1. orthorhombic Co₄Cr₄Cu₄GeSc₃ [Cmmm, #65], neutral cobalt vacancy defect: ML-DFT-r2SCAN ΔM_tot per vacancy 1.445 μB
2. tetragonal As₂Be₂Ge₃Se [P-4m2, #115], neutral germanium vacancy defect: ML-r²SCAN+rVV10 ΔM_tot per vacancy -0.001 μB